SiO<sub>2</sub>/HfO<sub>2</sub> (amorphous, oxide dipole layer with Ta/Ca = 75/25); ML-r2SCAN (remark: a learned potential made the glass; this method failed a lab check; the HfO2 is largely crystalline); threshold shift: -0.316 V
V2Pd4Al3 (Immm); ML-r2SCAN; shear modulus: 63 GPa